# Approximate values from a learned model for real and hypothetical materials

When the Ni-Pd-Sn compound NiPd₂Sn₆ (space group #164) is calculated with ML-r2SCAN meta-GGA, the shear modulus is 27.3 GPa.
We ran ML-GGA-PBEsol on the calcium zinc iron germanide CaZn₂Fe₂Ge₂ (space group #164) and found that its shear modulus is 43.2 GPa.
We ran ML-r2SCAN meta-GGA on the yttrium gold selenide Y₂AuSe (space group #166) and found that its shear modulus is 32.2 GPa.
We ran ML-r2SCAN meta-GGA on Cd2Fe3Pd (space group P63/mmc) and found that its shear modulus is 42.4 GPa.
We ran ML-r2SCAN meta-GGA on the Hf-Co-Ag compound HfCoAg₂ (space group #99) and found that its shear modulus is 51 GPa.
When La₃CO₂ (space group #12) is calculated with ML-r2SCAN meta-GGA, the shear modulus is 63 GPa.
When Ca₅PdO₄(BiO₃)₂ (space group #62) is calculated with ML-r2SCAN+U, the shear modulus is 41.8 GPa.
When the La-Y-Co compound LaYCo₂ (space group #2) is calculated with ML-r2SCAN meta-GGA, the shear modulus is 18.7 GPa.